Surrogate-model predictions

NbC(100) (Fm-3m) on a ZnSe(110) (F-43m) substrate by ML-r2SCAN+rVV10 (remark: this method failed a lab check: work of separation) -> work of separation 0.54 J/m²
RhF3(01-12) (R-3c) on a Si2N2O(100) (Cmc21) substrate by ML-r2SCAN+rVV10 -> work of separation 3.35 J/m²
CaZn2P2(10-11) (P-3m1) on a GdNbO4(110) (C2/c) substrate by ML-r2SCAN+rVV10 -> work of separation 0.77 J/m²
InGaO3(0001) (P63/mmc) on an AlInAs2(112) (P-4m2) [zincblende (110)] substrate by ML-r2SCAN+rVV10 -> work of separation 1.57 J/m²